Rough figures, taken from calculations and perturbed at random.

Turning to the Si0.5Ge0.5/Si(110) heterojunction with Tl on an interfacial Ge or Si site (incorporated dose: 1.19x10^14 at/cm2) (remark: the alloy is an ordered stand-in), the approximate DFT-HSE06 segregation energy (from the interior of Si) amounts to -0.22 eV.
Note on the Si0.75Ge0.25/Si(001) heterojunction with Tl on an interfacial Ge or Si site (incorporated dose: 1.69x10^14 at/cm2) (remark: the alloy is an ordered stand-in): segregation energy (from the interior of Si) with approximate DFT-HSE06 is -0.2 eV.
For indium occupying the germanium site at the interface of GaAs grown on (110)-oriented germanium (incorporated dose: 1.46x10^14 at/cm2), the segregation energy (from the interior of Ge) expected from approximate DFT-HSE06 is about -0.20 eV.
Here the segregation energy (from the interior of Si) for Cu as an interstitial at the interface of Ge on Si(110) (1.59×10¹⁴ per cm²) (remark: another sort of site lies lower) is given by approximate DFT-HSE06 as 0.00 eV.
Within the approximate DFT-r2SCAN approximation, the segregation energy (from the interior of In0.5Ga0.5As) for an interfacial Sc impurity occupying the Al, Ga or In site in the In0.5Al0.5As-on-In0.5Ga0.5As(001) heterostructure (incorporated dose: 1.44x10^14 at/cm2) takes the value about 0.00 eV.
With approximate DFT-HSE06, the segregation energy (from the interior of In0.5Al0.5As) for O substituting for As or P at the In0.5Al0.5As/InP(001) interface (incorporated dose: 1.43x10^14 at/cm2) is 0.50 eV.
Property: segregation energy (from the interior of Si); system: Li (interstitial) at the boundary between the Si0.5Ge0.5 layer and the underlying Si(110) (incorporated dose: 1.19x10^14 at/cm2) (remark: the alloy is an ordered stand-in); approximate DFT-HSE06 value: about -0.1 eV.
